"Li3CeAs2","ML-estimated band gap","0.56 electron volts"
Actually the ML-estimated energy gap of InP0.17Sb0.83 is 0.17 eV.